Properties predicted by machine learning (not calculations)

crystal  symmetry  functional  result
Na₂Cu(OH)₄ (sodium tetrahydroxocuprate(II))  Pna2₁, no. 33  ML-r2SCAN+U  spontaneous magnetization 0.04 T
La6Ga11NbO28  C2  ML-r2SCAN + spin-orbit coupling  spin-orbit-induced spin splitting in the valence band 5.7 meV
AlCrO<sub>4</sub>F  P321  ML-r2SCAN  α<sub>el</sub> 9 Å³ per formula unit
VCu<sub>2</sub>Pb  P2<sub>1</sub>/c  ML-r2SCAN+rVV10  spontaneous magnetization 0.00 T